Learned estimates of DFT results

Ni2BIr10Pt (F-43m), (110) surface
functional: ML-r²SCAN
work function φ: 5.10 eV

Cu4O5Zn (I4/m, No. 87), (310) slab
functional: ML-r2SCAN+rVV10
VBM depth below vacuum: 5.30 eV

Ba3PdTm10O20 (C2/m), neutral Ba vacancy, Ba-rich
functional: ML-r²SCAN
formation energy: 8.73 eV

Cs3F17Pb5Th (Pm, No. 6)
functional: ML-r²SCAN
rigidity modulus: 15.8 GPa

CuNi3O8TeY (Cm, No. 8)
functional: ML-r2SCAN+U
electron effective mass m*: 0.59 mₑ

a-Ga0.9Zn0.1O1.45 on GaSb
functional: ML-r2SCAN with hybrid band edges
remark: a learned potential made the glass; this method failed a lab check
conduction band offset of the insulator with respect to the semiconductor: 0.01 eV

K6O6Te (R-3, No. 148)
functional: ML-r²SCAN
electron effective mass m*: 0.49 mₑ

Al5La3O12 (P23, No. 195)
functional: ML-r2SCAN, averaged at 300 K, over all directions
direction-averaged hole mass: 9.2 mₑ

Ca2Cu2Zn (Immm, No. 71)
functional: ML-r²SCAN
predicted band gap: 0.00 eV

As(0001) contact to ML GaTe
functional: ML-r2SCAN+rVV10
work of adhesion W_adh for rigid separation: 0.21 J/m^2

AlLa5Zn2 (I4/mcm, No. 140), (001) slab
functional: ML-r²SCAN
surface energy σ: 0.82 J/m^2

C2HfLu (R-3m, No. 166), (01-12) slab
functional: ML-RPBE
OH adsorption energy (RPBE): -1.21 eV